Estimated by a model fitted to DFT

Q: What does estimated r2SCAN+rVV10 give for a film of tetragonal CoF₂(100) on cubic MgSe₂(100)?
A: The separation work is 0.95 J/m2.

Q: What does estimated r2SCAN+rVV10 give for a film of orthorhombic FeP₂(101) on cubic ZnCr₂O₄(100)?
A: The separation work is 2.13 J/m2.

Q: What does estimated r2SCAN+rVV10 give for a film of tetragonal V₃B₂(201) on cubic LiF(100) (remark: this method failed a lab check: work of separation)?
A: The separation work is 0.59 J/m2.

Q: What does estimated r2SCAN+rVV10 give for a film of orthorhombic NaAlF₄(010) on tetragonal BiOF(001)?
A: The separation work is 0.39 J/m2.

Q: What does estimated r2SCAN+rVV10 give for a film of orthorhombic PtGe(001) on orthorhombic ZnGeN₂(010) (remark: this method failed a lab check: work of separation)?
A: The separation work is 2.2 J/m2.

Task: estimate the estimated r2SCAN+rVV10 result for P63mc MoN(10-10) on Fm-3m Ba2MgWO6(100) (remark: this method failed a lab check: work of separation).
Answer: separation work 2.17 J/m2

Task: estimate the estimated r2SCAN+rVV10 result for a film of hexagonal PdTe(10-10) on hexagonal Pd₂Si(0001).
Answer: separation work 1.76 J/m2

Task: estimate the estimated r2SCAN+rVV10 result for a film of monoclinic Nb₂Se(001) on cubic Cu(100).
Answer: separation work 1.64 J/m2